Machine-learning estimates for possibly hypothetical materials (not calculations)

AuIrS2 (P63/mmc, no. 194) by ML-r2SCAN meta-GGA -> bulk modulus 127 GPa
NbGa3 (Cmmm) by ML-r2SCAN meta-GGA -> bulk modulus 132 GPa
MgAuIn (P-62m, no. 189) by ML-r2SCAN+rVV10 -> bulk modulus 79 GPa
Fe11O16 (Imma) by ML-r2SCAN meta-GGA -> bulk modulus 183 GPa
C5H9NO2 (P212121, no. 19) by ML-r2SCAN+rVV10 -> bulk modulus 14.1 GPa
Rb2U3O8(IO3)4 (P-1, no. 2) by ML-r2SCAN meta-GGA -> bulk modulus 22.8 GPa
ZrCoZn2 (Pmmn, no. 59) by ML-r2SCAN meta-GGA -> bulk modulus 119 GPa
Cu2CdBr4 (I-42m, no. 121) by ML-r2SCAN+rVV10 -> bulk modulus 26.2 GPa
BaCu9Ir4 (I4/mcm, no. 140) by ML-r2SCAN meta-GGA -> bulk modulus 160 GPa
BaSrIrTaSe6 (Cm) by ML-r2SCAN meta-GGA -> bulk modulus 44.0 GPa
BaSrGaAl (Amm2) by ML-r2SCAN meta-GGA -> bulk modulus 25.6 GPa
Ti4GeO10 (P-1, no. 2) by ML-r2SCAN meta-GGA -> bulk modulus 221 GPa